A fitted model's guesses for real and hypothetical materials.

Q: What does ML-r2SCAN+U give for BeVO2 (space group P3m1) (remark: without LO-TO splitting)?
A: The highest-frequency Γ mode without LO–TO splitting is 794 cm⁻¹.

Q: What does ML-r2SCAN+rVV10 give for InAl₃Te₄ (space group P6₃mc, No. 186) (remark: without LO-TO splitting)?
A: The highest-frequency Γ mode without LO–TO splitting is 422 cm⁻¹.